## Ag1 O2 Pr1 (No. 166)
ML-r²SCAN results
elastic constant (C33): 229 GPa

## As1 Ga2 N1 (No. 63)
ML-r²SCAN results
elastic constant (C33): 219 GPa

## W11Ru4 (P42/mnm)
ML-r²SCAN results
elastic constant (C33): 530 GPa

## Co4 Ir1 Sc5 (No. 123)
ML-r²SCAN results
elastic constant (C33): 211 GPa